Estimates, from a fitted model

# ML-estimated bandgap [electron volts]; ML-estimated enthalpy of formation ΔH_f [eV/atom]; ML-estimated atomic volume Ω [Å³]
Cs₂H₆N₃Na (P4₂/m, tetragonal): 3.1, -0.34, 14.9
AgAsLa₃Se₇ (P6₃, hexagonal): 1.7, -1.5, 26
GaSbSe₀.₁₅: 0.68, -0.26, 28
Ba₃HgNb₂O₉: 3.4, -2.9, 14.7
Sn₀.₈₆Al₀.₁₄O₂: 4.1, -2.1, 11.4
Ca₂Si₀.₉₉P₀.₀₁: 1.4, -0.56, 28
TiCu0.8Ni0.2O3: 2.0, -2.4, 10.1
O₃SmTm: 5.4, -3.9, 14.1
Ba₃Mn₅Na₃O₁₅P: 1.7, -2.5, 12.9
Na₃Bi₀.₉₇Sb₀.₀₃: 0.18, -0.47, 31
NaS₃Y: 2.6, -1.7, 23
Ba₂S₂SnTe₂: 1.5, -1.5, 33
EuNO₂Ta: 1.4, -2.6, 13.0
BeAl₀.₅Ga₁.₅O₄: 6.4, -2.8, 8.9
K₂Hf₀.₀₈Ti₀.₉₂Cl₆: 2.5, -2.1, 26
Rb2Hg3Pb2Se2Cl10: 2.9, -1.1, 29
O₈P₂RbSb: 4.6, -2.3, 14.6
GdKO₂: 5.3, -3.0, 16.7
Zn7(GeSe3)5: 2.1, -0.60, 24
Se₃Ti: 0.53, -1.0, 21
Hg₉I₈S₆Zn: 2.2, -0.36, 31
Li2ZrTeS6: 1.9, -1.1, 21
As₄Fe₃GeNa₄: 0.49, -0.40, 20
FeLa₂O₅Rb: 2.4, -2.9, 16.1
B0.04Ga0.96As: 1.4, -0.38, 22
MgSi0.96Ge0.04P2: 2.2, -0.54, 21
MgS₆Sb₂: 1.8, -0.52, 23
Co₇O₂₁Sr₉: 1.0, -2.2, 12.8
AgCdNdSb₂: 0.32, -0.58, 27
CsO₁.₈₄S₀.₁₆: 3.9, -1.3, 23
Zr₀.₅Pb₀.₅C₇I₃: 1.8, 0.12, 25
Hg3Te2ClBr: 2.4, -0.46, 30